Estimates, from a fitted model

compound | ML-estimated total thermal conductivity [W/(m K)]
BiYSe2O: 1.50
Ge3AsSb2: 10.1
Cs2CdSi3Se8 [P2_12_12_1]: 0.55
Ca2Cr4Ge7: 2.65
ZnSnP1.2As0.8: 3.29
BeGeP2: 56
CaAg0.97Au0.03As: 1.41
CuMoSeCl2: 2.93
K2HfWO6: 5.5
SrSbPbS3F [P4/nmm]: 0.75
Sr3LaW3NO16: 1.58
Tb3PO7: 1.91
Ni3As4O3 [I-43d]: 13.0
Ag3SnAs7: 0.96
NaLaHf2Te6: 0.70
CaSn0.1Ti0.9O3: 2.96
Mn4GeTeI2O7: 1.36
Na2Te3: 0.87
CsMgF3: 2.28
Li5Al2AgS6: 1.44
Cu3NbS3.42Se0.58: 2.82
Er2Sn2Pt4Se15: 2.24
Zr0.9Ba0.1NiFe: 9.2
Mn0.97Bi0.006Fe0.014Mg0.005CO3: 4.34
RhBr3: 1.96
Zn0.22Hg0.78Se: 0.92
Cu4Au3Se14: 1.70
Fe2Si2O7: 7.5
Ba7Mg5Sb8: 1.52
Rb4Te11Y6: 1.37
CsNdSe4: 0.81
Rb2CuBr4(H2O)2: 0.88